## HfMoO4 (I41/amd)
ML-HSE06 results
estimated VBM–CBM gap: 3.0 eV

## a-SiSrAlOx (Si:Sr:Al = 51:31:18)
ML-r²SCAN+rVV10 results
remark: a learned potential made the glass
Young's modulus: 68 GPa

## BaTi<sub>5</sub> (Cmmm)
ML-r²SCAN results
electron-phonon resistivity at 300 K: 116 μΩ·cm

## Mn<sub>2</sub>TiTe<sub>4</sub> (Cmmm), single Ti ↔ Mn site swap, charge: 0
ML-r²SCAN results
antisite pair formation energy (nearby sites): 0.4 eV

## amorphous Si<sub>0.7</sub>P<sub>0.3</sub>O<sub>1.31</sub>N<sub>0.56</sub>/GaN heterojunction
ML-r²SCAN with hybrid band edges results
remark: a learned potential made the glass; this method failed a lab check
conduction band offset (CBO, Si<sub>0.7</sub>P<sub>0.3</sub>O<sub>1.31</sub>N<sub>0.56</sub> relative to GaN): 3.7 eV

## Mo<sub>3</sub>Ru on top of amorphous SiO<sub>2</sub>
ML-r²SCAN results
remark: a learned potential made the glass
work per unit area to separate the interface without relaxation: 1.6 J m-2

## SrCaYBiO<sub>6</sub> (P1)
ML-r²SCAN+rVV10 results
CBM effective mass: 0.7 mₑ

## ZnS<sub>1−x</sub>Te<sub>x</sub> (x = 0.375)/ZnSe<sub>1−x</sub>Te<sub>x</sub> (x = 0.1875) interface (substrate: GaAs(001))
ML-HSE06 + SOC results
remark: this method failed a lab check
ΔE<sub>c</sub> (ZnSe<sub>0.8125</sub>Te<sub>0.1875</sub> relative to ZnS<sub>0.625</sub>Te<sub>0.375</sub>): -0.1 eV

## AgPbF<sub>5</sub> (C2/c)
ML-r²SCAN results
CBM effective mass: 0.6 mₑ

## Zn0.25Cd0.75Te/Zn0.1875Cd0.8125Te on CdTe(001)
ML-HSE06 + SOC results
remark: this method failed a lab check
ΔE<sub>v</sub> (Zn<sub>0.25</sub>Cd<sub>0.75</sub>Te relative to Zn<sub>0.1875</sub>Cd<sub>0.8125</sub>Te): 0.0 eV

## crystalline Zr on amorphous HfSiO4 with 7 O/nm² between them
ML-r²SCAN results
remark: a learned potential made the glass; this method failed a lab check
EWF: 3.9 eV

## HfMo2O8 (P-3m1)
ML-r²SCAN and r²SCAN+rVV10 results
electronic contribution to the dielectric constant: 3.7

## MoP(10-10) on BeTe(100)
ML-r²SCAN+rVV10 with HSE06 band edges results
remark: this method failed a lab check
electron barrier height: 1.8 eV

## InP/Ge interface (substrate: In<sub>0.8125</sub>Al<sub>0.1875</sub>P(001))
ML-HSE06 + SOC results
remark: this method failed a lab check
ΔE<sub>v</sub> (InP relative to Ge): -1.0 eV

## amorphous In50Se27Ge23 oxide
ML-r²SCAN+rVV10 results
remark: a learned potential made the glass
Young's modulus: 75 GPa

## amorphous Si66Sc34 oxynitride with 24% N
ML-r²SCAN results
remark: a learned potential made the glass
estimated electronic gap counting tail states: 3.3 eV

## Zr<sub>3</sub>Co<sub>2</sub>Pd (P4/mmm)
ML-r²SCAN results
bulk modulus: 138 GPa

## amorphous B<sub>0.6</sub>Ti<sub>0.4</sub>Se<sub>1.7</sub>/GaAs heterojunction
ML-r²SCAN with hybrid band edges results
remark: a learned potential made the glass; this method failed a lab check
conduction band offset (CBO, B<sub>0.6</sub>Ti<sub>0.4</sub>Se<sub>1.7</sub> relative to GaAs): 1.2 eV

## WGeAs (C2/m), (20-1) surface
an ML model of the study of adsorption in HSE06+D4 (starting from r²SCAN+rVV10's structures) results
H* adsorption energy ΔE<sub>ads</sub> (hybrid DFT, HSE06+D4): -0.6 eV

## Rb<sub>3</sub>(Cu<sub>12</sub>H<sub>12</sub>)Cl (R-3m)
ML-r²SCAN results
CBM effective mass: 0.6 mₑ

## amorphous N<sub>0.57</sub>Ni<sub>0.43</sub>
ML-r²SCAN results
remark: a learned potential made the glass; the modulus is about 15% above a fully relaxed glass's
Young's modulus: 94 GPa

## Pt<sub>5</sub>Ga<sub>3</sub> (Pmma), neutral Pt vacancy defect (Vac<sub>Pt</sub>), μ_Pt at the Pt-rich limit
ML-r²SCAN results
formation enthalpy: 0.6 eV

## Zn(0001) on Bi2O3(−101) (bismite structure)
ML-r²SCAN+rVV10 with HSE06 band edges results
electron barrier height: 1.3 eV

## GdSb<sub>2</sub>O<sub>4</sub>I (P2<sub>1</sub>/c)
ML-r²SCAN results
estimated VBM–CBM gap: 2.3 eV

## NbCrCo<sub>2</sub> (Cmcm), (101) surface
ML-r²SCAN results
r2SCAN-calculated nitrogen adsorption energy ΔE_N: -2.0 eV

## Al0.9375Ga0.0625N/In0.125Al0.4375Ga0.4375N on GaN(10−10)
ML-HSE06 + SOC results
remark: this method failed a lab check
ΔE<sub>v</sub> (Al<sub>0.9375</sub>Ga<sub>0.0625</sub>N relative to In<sub>0.125</sub>Al<sub>0.4375</sub>Ga<sub>0.4375</sub>N): -0.4 eV

## Y<sub>2</sub>SiO<sub>5</sub>(001) (X2 oxyorthosilicate type) covered by CuZn(110)
ML-r²SCAN+rVV10 results
remark: this method failed a lab check
work of interfacial separation per unit area: 0.9 J m-2

## W(110)/1L PtTe<sub>2</sub> junction
ML-r²SCAN+rVV10 results
energy per unit area to separate the interface into unrelaxed slabs: 2.0 J m-2

## Be<sub>4</sub>CdHg<sub>3</sub>S<sub>8</sub> (Pnma), (100) surface, from the bulk band edges
ML-r²SCAN+rVV10 results
ionization potential: 6.2 eV

## In<sub>0.75</sub>Ga<sub>0.25</sub>As<sub>0.875</sub>Sb<sub>0.125</sub>/AlAs<sub>1−x</sub>P<sub>x</sub> (x = 0.8125) interface (substrate: ZnTe(001))
ML-HSE06 + SOC results
remark: this method failed a lab check
ΔE<sub>c</sub> (AlAs<sub>0.1875</sub>P<sub>0.8125</sub> relative to In<sub>0.75</sub>Ga<sub>0.25</sub>As<sub>0.875</sub>Sb<sub>0.125</sub>): 0.5 eV

## InAl<sub>7</sub>As<sub>8</sub> (F-43m), Mg substituting for In (Mg<sub>In</sub>)
ML-r²SCAN with HSE06 band edges results
remark: further charges may be stable
charge-state transition level (0/−) referenced to the VBM: 0.1 eV

## CsSm(CO<sub>3</sub>)<sub>2</sub> (C2/c), Tm substituting for Sm (Tm<sub>Sm</sub>)
ML-r²SCAN with HSE06 band edges results
remark: further charges may be stable; 4f levels left out
charge-state transition level (+/0) referenced to the VBM: 1.1 eV